Output of a DFT surrogate

With ML-r2SCAN, we obtain for a-As30Ge16Te54 (remark: a learned potential made the glass) a static dielectric constant of 21.8. With ML-r2SCAN, we obtain for amorphous Zn37Ga36Si27 oxide (remark: a learned potential made the glass) a static dielectric constant of 9.3. Calculations on a-Al0.43Ta0.33Hf0.24O1.95 with ML-r2SCAN (remark: a learned potential made the glass) yield a static dielectric constant of 14.1. With ML-r2SCAN, we obtain for a-Al0.6Si0.29Ge0.11O1.7 (remark: a learned potential made the glass) a static dielectric constant of 6.91. Calculations on amorphous Zr68Y22La10 oxide with ML-r2SCAN (remark: a learned potential made the glass) yield a static dielectric constant of 23.0. Calculations on amorphous B62As22Al16 oxynitride with 12% N with ML-r2SCAN (remark: a learned potential made the glass) yield a static dielectric constant of 5.20. With ML-r2SCAN, we obtain for a-Bi0.52W0.23Ta0.16Zn0.09O1.96 (remark: a learned potential made the glass) a static dielectric constant of 22.3. Calculations on a-Ge9La32Se52Si7 with ML-r2SCAN (remark: a learned potential made the glass) yield a static dielectric constant of 21.2. Calculations on a-Si0.74Hf0.14Sr0.12O1.88 with ML-r2SCAN (remark: a learned potential made the glass) yield a static dielectric constant of 6.30. Calculations on a-Zr0.68Ti0.32O2 with ML-r2SCAN (remark: a learned potential made the glass) yield a static dielectric constant of 25.5. Calculations on a-In0.69Zn0.21Sn0.1O1.45 with ML-r2SCAN (remark: a learned potential made the glass) yield a static dielectric constant of 15.6. With ML-r2SCAN, we obtain for a-Al0.58P0.34Mg0.08O1.8 (remark: a learned potential made the glass) a static dielectric constant of 6.14. With ML-r2SCAN, we obtain for a-Ge30Si12Te58 (remark: a learned potential made the glass) a static dielectric constant of 21.2. Calculations on a-Te0.83B0.1P0.07O1.985 with ML-r2SCAN (remark: a learned potential made the glass) yield a static dielectric constant of 20.9. Calculations on a-In0.29La0.28Hf0.22Al0.21O1.61 with ML-r2SCAN (remark: a learned potential made the glass) yield a static dielectric constant of 18.0. Calculations on a-SiHfSrOxNy (Si:Hf:Sr = 36:35:29, O:N = 90:10) with ML-r2SCAN (remark: a learned potential made the glass) yield a static dielectric constant of 11.6. Calculations on amorphous Zr71Te29 with ML-r2SCAN (remark: a learned potential made the glass) yield a static dielectric constant of 19.0. Calculations on a-P0.84Hf0.16O2.42 with ML-r2SCAN (remark: a learned potential made the glass) yield a static dielectric constant of 5.82. With ML-r2SCAN, we obtain for a-P37Se10Zn53 (remark: a learned potential made the glass) a static dielectric constant of 16.0. Calculations on a-Si0.57In0.43O1.785 with ML-r2SCAN (remark: a learned potential made the glass) yield a static dielectric constant of 8.2. With ML-r2SCAN, we obtain for a-Hf0.5Al0.31Ba0.19O1.655 (remark: a learned potential made the glass) a static dielectric constant of 14.2. With ML-r2SCAN, we obtain for a-Si0.76Hf0.11La0.09B0.04O1.935 (remark: a learned potential made the glass) a static dielectric constant of 6.06. Calculations on amorphous La59Zr35Si6 oxide with ML-r2SCAN (remark: a learned potential made the glass) yield a static dielectric constant of 24.0. Calculations on amorphous Ta45Ge36Pb15Mg4 oxide with ML-r2SCAN (remark: a learned potential made the glass) yield a static dielectric constant of 13.9.